Learned estimates of DFT results for known or invented materials:

RuSe6Sn2 (space group C2/m, #12) by ML-r2SCAN+rVV10 -> mh* 0.94 m_e
Co3MnV4(201) slab (space group P-4m2, #115) by ML-r2SCAN -> surface energy 2.75 J/m2